Surrogate-model predictions

estimated HSE06 hybrid DFT gives the Zr_Ga-Na_i associate in monoclinic gallium(III) oxide a binding energy (positive if they attract) (Fermi level at mid-gap) of -0.34 eV.